{"formula": "Mg8VFeO10", "sg": "C2/c", "xc": "ML-r2SCAN", "mean sound speed [km/s]": 6.03}
{"formula": "RaZnCr2O8", "sg": "R-3", "xc": "ML-r2SCAN", "elastic constant (C11) [GPa]": 107}
{"formula": "Cu₃TaTe₂S₂", "sg": "Cmm2", "xc": "ML-r2SCAN", "reflectance below the gap": 0.209}
{"formula": "LiBaTaO₄", "sg": "I4mm", "xc": "ML-r2SCAN", "distance to the next conduction band [eV]": 1.39}
{"formula": "Pb3V(ErO3)3", "sg": "R-3", "xc": "ML-r2SCAN+U shifted to the HSE06 gap", "refractive index at 589 nm (along c)": 2.24}
{"formula": "Rb₂NaAlP₂", "sg": "Ibam", "xc": "ML-r2SCAN+rVV10", "density [g/cm³]": 2.99}
{"formula": "VCoNiPt", "sg": "Pmmm", "xc": "ML-r2SCAN", "log moment slope with log volume": 3.19}
{"formula": "CdNiN₄O₁₂", "sg": "Pm", "xc": "ML-r2SCAN+U", "distance to the next conduction band of its spin [eV]": 0.02}